compound; functional; remark; work of separation [J/m²]
CuPd (110) on top of Na2O (110) (antifluorite type); ML-r2SCAN+rVV10; this method failed a lab check; 1.23
Cu (111) on top of PbWO4 (101) (scheelite type); ML-r2SCAN+rVV10; this method failed a lab check; 0.61
Li (110) on top of Ta2O5 (100) (B-type pentoxide type); ML-r2SCAN+rVV10; this method failed a lab check; 1.69
Cu3Au (111) on top of HfGeO4 (001) (scheelite type); ML-r2SCAN+rVV10; this method failed a lab check; 0.74